Properties predicted by machine learning (not simulated directly).

[ML-DFT-r2SCAN] BiAs4 (space group P2_1/c): colour CIELAB (L*) = 75.5
[ML-DFT-r2SCAN] In2Ru5B2Sn (space group P4/mbm): colour CIELAB (L*) = 72.0